Estimated by a model fitted to DFT

Calculations on Se on N's site next to Ti on Al's site in w-AlN with ML-predicted HSE06 yield a binding energy for Se_N(0) + Ti_Al(-1) → Se_N–Ti_Al(-1) of 1.13 eV.